Machine-learning estimates, not calculations

Within ML-estimated HSE06 hybrid DFT, the Bi_{Si}–Sn_{Si} complex in 4H-SiC [P63mc, #186] (remark: shallow levels aren't counted) is found to have a (1−/1+) defect level above the top of the valence band of 2.41 eV. The B_{Hf}–Ca_{Hf} complex in baddeleyite-type HfO2 was studied in surrogate HSE06 hybrid DFT, where its binding energy of the complex for (B_{Hf}-Ca_{Hf})^{0} from B_{Hf}^{0} + Ca_{Hf}^{0} (positive means attraction) equals 1.54 eV.